Pd12Al3Y [P4/mmm, tetragonal] | ML-r2SCAN | vF,rms 3.52 ×10⁵ m/s
MgGa12CuPd2 [P4_2/mmc, tetragonal] | ML-r2SCAN | product of resistivity and mean free path 12.3 ×10⁻¹⁶ Ω m²
Fm-3m Li2Te(110) on Cmc21 Sb2GeO5(100) | ML-r2SCAN+rVV10 | dipole potential step across the interface -0.18 eV
Ba3SrMg2SiIr [R3m] | ML-r2SCAN+rVV10 | wavelength of the dip in reflectivity 472 nm
VNiHC [P4/nmm, tetragonal] | ML-r2SCAN | Im(ε) at 633 nm 21.2
V(110) on HfSiO4(100) (zircon structure) | ML-r2SCAN+rVV10 (remark: this method failed a lab check) | interfacial work of adhesion (bounded above by 2γ of the metal) 1.74 J/m2
Ba5Mo2C5S3O30 [R3, rhombohedral] | ML-r2SCAN | net magnetization 0.001 μ_B/atom
LaRhGe [P4/nmm, tetragonal] | ML-r2SCAN | real part of the dielectric constant at a wavelength of 633 nm 4.2
Ba2SrAl2As4 [C2/m, monoclinic], Ba vacancy, in the growth that favours it most | ML-r2SCAN+rVV10 with HSE06 band edges (remark: further charges may be stable) | E_form at the VBM (q = 0) 1.94 eV
Ta3Mn7Cu14Si3Ge [Pm, monoclinic] | ML-r2SCAN | magnetic energy difference ΔE = E_other − EFM (lowest-energy other order) -36 meV per magnetic atom
Cs4RbAgSb2 [P-6m2, hexagonal] | ML-r2SCAN+rVV10 shifted to the HSE06 gap | c-axis refractive index at 589 nm 3.91
CsK2Mg2Cl7 [I4/mmm, tetragonal] | ML-HSE06 | estimated direct gap Eg^dir 6.40 eV
GdHf3B2 [P6/mmm, hexagonal] | ML-r2SCAN | elastic tensor component C13 68 GPa
SrMoNb2O8 [Cmmm, orthorhombic] | ML-r2SCAN | best-axis ρλ 52.1 ×10⁻¹⁶ Ω m²
La2IrCu3 [Cm, monoclinic] | ML-r2SCAN | intensity reflection coefficient at 550 nm 52.7 %
Y3Ge3Ga2 [Cmcm, orthorhombic] | ML-r2SCAN | spectral width of the hyperbolic regime 0.000 eV
KLiZn4F10 [C2, monoclinic] | ML-r2SCAN | valence-band separation Ev1 − Ev2 0.015 eV
Sr5Pt2Ag [I4/mcm] | ML-r2SCAN | density of states at the Fermi level 0.582 per eV per atom
GeBrCl [Pnma] | ML-r2SCAN+SOC | k-linear spin-splitting coefficient of the valence band 0.0000 eV Å
PbZrO3(001) on top of SrZn2As2(10-11) | ML-r2SCAN+rVV10 with HSE06 band edges | ΔEc (PbZrO3 relative to SrZn2As2) -0.18 eV
HoMgCd [P-62m] | ML-r2SCAN | B/G ratio 2.02
Pd(111) deposited on V2B3(010) | ML-r2SCAN+rVV10 | contact potential difference Φ(Pd) − Φ(V2B3) 1.12 eV
Lu3Sc5O12 [P1, triclinic] | ML-r2SCAN | absolute infrared intensity of the most intense band 2147 km/mol
ScRhSb [P-62m, hexagonal] | ML-r2SCAN | B/G ratio 2.60
Au4Zn [Fdd2, orthorhombic] | ML-r2SCAN | absorption cross section per unit volume of a small sphere in water from 400 to 700 nm 25.1 μm²/μm³
Y3Co4Si12 [Cmmm, orthorhombic] | ML-r2SCAN | interband part of Im ε(ω) at a photon energy of 2 eV 20.9
Li4Sc3FeAs4H4O20 [Imm2, orthorhombic] | ML-r2SCAN+U shifted to the HSE06 gap | estimated absorption edge offset above Eg 0.172 eV
RbCu3Se2 [C2/m, monoclinic] | ML-r2SCAN shifted to the HSE06 gap | birefringence Δn at long wavelengths 0.230
Ba3Mg2Sb4 [C2/m, monoclinic] | ML-r2SCAN+rVV10 | vF,rms 2.97 ×10⁵ m/s
Ti6Ni5Ga [P-1, triclinic] | ML-r2SCAN | best-axis ρλ 17.1 ×10⁻¹⁶ Ω m²
BaAg2(011) deposited on TiO2(101) [P4_2/mnm] | ML-r2SCAN+rVV10 | shortest interatomic distance across the interface 2.51 angstrom
TiCoPt4 [C2/m, monoclinic] | ML-r2SCAN | reflectance at the dip 58.6 %